Learned estimates of DFT results for real and hypothetical materials:

Task: estimate the ML-r2SCAN result for CaGeIn₂S₆ [R3].
Answer: single-crystal elastic constant C11 104 GPa

Task: estimate the ML-r2SCAN result for O₂PbRb₂ [C2/c].
Answer: single-crystal elastic constant C11 39 GPa

Q: What does ML-r2SCAN+rVV10 give for KNdS₂ [P6₃/mmc]?
A: The single-crystal elastic constant C11 is 91 GPa.

Task: estimate the ML-r2SCAN result for La2NbAlCrNi4Rh [P3m1].
Answer: single-crystal elastic constant C11 184 GPa

Q: What does ML-r2SCAN give for Ca3Cu3(PO4)4 [P21/c]?
A: The single-crystal elastic constant C11 is 139 GPa.

Q: What does ML-r2SCAN give for SiTi₂ [I4/mmm]?
A: The single-crystal elastic constant C11 is 176 GPa.

Task: estimate the ML-r2SCAN result for B₃Rh₄V [R3].
Answer: single-crystal elastic constant C11 355 GPa

Q: What does ML-r2SCAN give for CuO₃Ta [Pnma]?
A: The single-crystal elastic constant C11 is 327 GPa.